Hi all, just a reminder that the ML-estimated ΔH_f of P21/m TlMnH8 is 0.30 eV/at..
Hi all, just a reminder that the ML-estimated ΔH_f of K3NaSiO4 is -2.2 eV/at..